Please note that all values here are machine-learned estimates of the indicated method's results, not actual calculations or measurements. Some random noise has been added.

What does estimated r2SCAN give for the relaxed interfacial work of separation of the Pd (001)/HfO2 (-111) (baddeleyite structure) interface with an amount of C equivalent to 0.83 ML (remark: not checked against measurements)? about 0.06 J/m².
Entry for NiAl (110)/Si-terminated CoSi (111) (FeSi type) with a sheet density of 1.1e15 O atoms per cm² between film and substrate (remark: not checked against measurements): estimated r2SCAN interfacial work of separation (both surfaces relaxed, impurity retained by the one that binds it more strongly) = 0.87 J/m².
If you need the impurity-modified work of separation for ZrO2 (110) (polar orthorhombic hafnia structure) coated with Pd (001), with 0.62 ML of Si at the boundary (remark: not checked against measurements), estimated r2SCAN gives 1.5 J/m².
Checked the estimated r²SCAN+rVV10 relaxed work of separation (impurity left on the energetically preferred surface) for TiN (001) on LaPO4 (010) (monazite type) with 8.1 atoms of H per square nanometre trapped beneath the film (remark: this method failed a lab check: a work of adhesion's change between two substrates) and got 0.7 J/m².
Estimated relaxed work of separation (impurity left on the energetically preferred surface) for Cr (110) bonded to Si2N2O (010) (sinoite type) with 7.0 atoms of P per square nanometre in between (remark: not checked against measurements) (estimated r2SCAN): 1.2 J/m².
Estimated r2SCAN puts the relaxed interfacial work of separation for the Rh (111)/Ga2O3 (010) (β-gallia structure) boundary decorated with 8.0e14 Cl atoms per square centimetre (remark: not checked against measurements) at 0.1 J/m².
Property: interfacial work of separation (both surfaces relaxed, impurity retained by the one that binds it more strongly); system: W (110) on Co-terminated CoSi (111) (FeSi type) with Cl at 13.1 atoms per nm² between them (remark: not checked against measurements); estimated r2SCAN value: 0.53 J/m².
Note on a layer of Ir (111) on a substrate of YF3 (111) (β-YF3 type) with 5.0e14 O atoms per square centimetre sandwiched between them (remark: this method failed a lab check: a work of adhesion's change between two substrates): relaxed work of separation (cost per unit area of detaching the film, with the impurity on the more favourable face) with estimated r²SCAN+rVV10 is about 0.5 J/m².
For the Cr (110)/TaC (110) (rock salt type) interface after the addition of F at a coverage of 0.64 ML (remark: this method has passed no lab check, and failed one on pairs that react), the work of separation after relaxation expected from estimated r²SCAN+rVV10 is 1.49 J/m².
Checked the estimated r2SCAN relaxed interfacial work of separation for the interface between Cu (111) and WO3 (010) (monoclinic tungsten trioxide type) containing 9.0 atoms/nm² of O (remark: not checked against measurements) and got about 0.18 J/m².
Checked the estimated r2SCAN relaxed work of separation (cost per unit area of detaching the film, with the impurity on the more favourable face) for Mg (0001) in contact with Ti2N (111) (anti-rutile type) across an interface containing 7.0e14 C atoms per square centimetre (remark: not checked against measurements) and got about 2.25 J/m².
Note that the estimated r²SCAN+rVV10 separation energy per unit area (after relaxation, impurity kept on the side that minimizes the energy) for Ir (111) on LaPO4 (001) (monazite type) with 3.3e14 H atoms per square centimetre between them (remark: this method failed a lab check: a work of adhesion's change between two substrates) is about 1.0 J/m².
Checked the estimated r2SCAN impurity-modified work of separation for Au (001) on ReB2 (10-10) (rhenium diboride type) with 1.1e15 atoms/cm² of S where the two meet (remark: not checked against measurements) and got about 0.3 J/m².
Result for the CuZn (110)-on-N-terminated TaN (0001) (tungsten carbide structure) interface carrying 0.58 ML of Cl (remark: not checked against measurements), estimated r2SCAN level, work of separation (relaxed, with the impurity staying on whichever surface gives the lower energy): about 0.2 J/m².
